Compound & Space group & Method & Cohesive energy [eV/atom] \\
\hline
Rh$_{4}$SnInSc$_{2}$ & P$\bar{1}$ & ML-r2SCAN & 5.32 \\
In$_{2}$BaGeS$_{6}$ & P3 & ML-r2SCAN & 3.86 \\
Sn$_{4}$WV$_{3}$ & R$\bar{3}$m & ML-r2SCAN & 4.31 \\
La$_{2}$Ba$_{3}$Si$_{2}$H$_{4}$ & R$\bar{3}$m & ML-r2SCAN+rVV10 & 3.71 \\